Estimates, from a fitted model

For each compound: ML-estimated elastic modulus [GPa]; ML-estimated total thermal conductivity [W/(m K)]
AsCa3Cd: 57 12.6
Al2.9285Ni2.0495Nb0.0196Mn0.0024: 230 69
Pr3.2Y0.8Co2In0.985Ge4 [C2/m, #12]: 120 2.05
Ta0.22Ti0.54V0.2208Cr0.0192C: 480 18.3
Na0.04Ne0.96: 5.2 3.90
Mg0.44Ta0.56Br2 [Fd-3m, #227]: 34 1.43
La7Se3: 66 6.2
Al2BaSm2O7: 240 3.16
Co2Ti1.46Sn0.54: 200 21.2
Ba3Zr2V2N: 36 1.84
Ti0.1V0.9C: 460 24.3
Pd2Ti: 150 24.7
CrGe3: 170 8.5
H3N2Nb2O3: 150 3.43
Ga0.85V3Sn0.15: 170 5.5
Zr0.45Nb0.55B2: 540 101